ML-PBEsol+U gives RbTlNiCl3F (space group P-1) an optical permittivity ε_opt of 3.4.

ML-r²SCAN and r²SCAN+rVV10 gives In2GaAsS3 (space group Cm) an optical permittivity ε_opt of 6.9.

ML-HSEsol predicts that In4SnS8 (space group R3m) has an optical permittivity ε_opt of 6.2.

ML-HSE06 gives GeO (space group R3m) an optical permittivity ε_opt of 5.9.